Estimated by a model fitted to DFT

Ir3Si(001)/LaCu2(10-11) interface by ML-estimated r2SCAN+rVV10 => work of separation 3.98 J m-2
ThRh3(111)/Au(100) interface by ML-estimated r2SCAN+rVV10 => work of separation 3.05 J m-2
SrTiO3(110)/AlInP2(001) [zincblende (100)] interface by ML-estimated r2SCAN+rVV10 => work of separation 0.73 J m-2
Fm-3m NaF(100) on I4/mmm Ba4As2O(001) by ML-estimated r2SCAN+rVV10 => work of separation 0.38 J m-2
TaN(10-11) [P-62m]/NiS(11-20) interface by ML-estimated r2SCAN+rVV10 => work of separation 2.29 J m-2
Pnma LaYO3(100) on Pnma LaLuO3(100) by ML-estimated r2SCAN+rVV10 => work of separation 2.74 J m-2
Sm2O2Se(01-11)/RbTmS2(10-11) interface by ML-estimated r2SCAN+rVV10 => work of separation 0.67 J m-2
Hf3AlN(001)/Cs(100) interface by ML-estimated r2SCAN+rVV10 => work of separation 0.66 J m-2
P4/mbm Hf3Si2(111) on Fm-3m Cu(100) by ML-estimated r2SCAN+rVV10 => work of separation 3.34 J m-2
ScGe2(021)/ZnTe(110) interface by ML-estimated r2SCAN+rVV10 (remark: this method failed a lab check: work of separation) => work of separation 0.78 J m-2
Hf3Si2(110)/Hf(0001) interface by ML-estimated r2SCAN+rVV10 => work of separation 4.03 J m-2
TaSe3(001)/ZrS(001) interface by ML-estimated r2SCAN+rVV10 => work of separation 0.58 J m-2
Pnnm CuSe2(101) on Fd-3m Ge(100) by ML-estimated r2SCAN+rVV10 (remark: this method failed a lab check: work of separation) => work of separation 1.22 J m-2
cubic La2O3(110)/AlP(110) interface by ML-estimated r2SCAN+rVV10 => work of separation 1.97 J m-2
P6/mmm ThIr5(0001) on Fm-3m Ag(100) by ML-estimated r2SCAN+rVV10 => work of separation 3.09 J m-2
Pm-3m FeRh(110) on Fm-3m CdF2(111) by ML-estimated r2SCAN+rVV10 (remark: this method failed a lab check: work of separation) => work of separation 1.24 J m-2
AuSn(0001)/TaN(11-20) [P-62m] interface by ML-estimated r2SCAN+rVV10 => work of separation 1.16 J m-2
CaMg2Sb2(0001)/LaCuOSe(102) interface by ML-estimated r2SCAN+rVV10 => work of separation 0.86 J m-2
RbSmS2(11-20)/BaTiF6(01-12) interface by ML-estimated r2SCAN+rVV10 => work of separation 0.61 J m-2
Fm-3m Co2FeAl(110) on Pnma SrRuO3(100) by ML-estimated r2SCAN+rVV10 => work of separation 2.55 J m-2
LaMg2(111)/LiRhO2(0001) interface by ML-estimated r2SCAN+rVV10 (remark: this method failed a lab check: work of separation) => work of separation 1.61 J m-2
Al(100)/AcOCl(001) interface by ML-estimated r2SCAN+rVV10 (remark: this method failed a lab check: work of separation) => work of separation 0.26 J m-2
Cr3C(010)/rhombohedral LaAlO3(10-11) interface by ML-estimated r2SCAN+rVV10 (remark: this method failed a lab check: work of separation) => work of separation 2.07 J m-2
ThCu2P2(0001)/RbDyO2(10-14) interface by ML-estimated r2SCAN+rVV10 => work of separation 0.87 J m-2
Fm-3m ZrN(100) on P213 PtAl(110) by ML-estimated r2SCAN+rVV10 => work of separation 2.45 J m-2
Al3Sc(111) on MoC(10−10) (tungsten carbide structure) by ML-estimated r2SCAN+rVV10 (remark: this method has passed no lab check, and failed one on pairs that react) => work of separation 3.64 J m-2
LaNi2(111)/Sr4P2O(101) interface by ML-estimated r2SCAN+rVV10 (remark: this method failed a lab check: work of separation) => work of separation 1.28 J m-2
Sn(101)/LiNbO2(0001) interface by ML-estimated r2SCAN+rVV10 (remark: this method failed a lab check: work of separation) => work of separation 0.77 J m-2
I-42d CuBS2(101) on Fm-3m SnTe(100) by ML-estimated r2SCAN+rVV10 => work of separation 0.76 J m-2
V3S(110)/RbN3(001) interface by ML-estimated r2SCAN+rVV10 (remark: this method failed a lab check: work of separation) => work of separation 0.98 J m-2
K(110) bonded to YF3(001) by ML-estimated r2SCAN+rVV10 (remark: this method failed a lab check: a work of adhesion's change between two substrates) => work of separation 0.55 J m-2
ZrW2(110)/BaSrTi2O6(100) [perovskite (110)] interface by ML-estimated r2SCAN+rVV10 (remark: this method failed a lab check: work of separation) => work of separation 2.71 J m-2